Machine-learning estimates, not calculations

- GaN in P63mc, No. 186, migration of the Zr_Ga–V_Ga pair, wurtzite, q=-2: ML-r²SCAN migration barrier 2.39 eV
- beta-Ga2O3 in C2/m, Ag on Ga's site next to interstitial Co: ML-estimated HSE06 E_bind (neutral pair from neutral constituents, > 0 is attractive) 5.44 eV
- HfO2 in Pca21, Ni migration by the vacancy mechanism, polar orthorhombic, on Hf's site, paired with a vacancy of Hf, charge +2: ML-predicted r²SCAN migration barrier 2.89 eV
- sapphire (Al2O3), Cr–Ni defect pair (Cr_i–Ni_Al): ML-estimated HSE06 (remark: shallow levels aren't counted) double acceptor level (−2/−1) above Ev 6.63 eV